Estimated by a model fitted to DFT

1. MgPd (110) (Pm3̄m)/IrO₂ (100) (P4₂/mnm) junction: ML-predicted r2SCAN+rVV10 ideal work of separation 3.36 J m⁻²
2. V(110) on Bi2O3(−101) (bismite structure): ML-predicted r2SCAN+rVV10 (remark: this method failed a lab check: a work of adhesion's change between two substrates) ideal work of separation 3.16 J m⁻²
3. Sn (100) (I4₁/amd)/Rb₂ZnCl₄ (001) (Pnma) junction: ML-predicted r2SCAN+rVV10 (remark: this method failed a lab check: work of separation) ideal work of separation 0.23 J m⁻²
4. P-3m1 Ge2As2Te5(0001) on P21/c XeF3(10-1): ML-predicted r2SCAN+rVV10 ideal work of separation 0.78 J m⁻²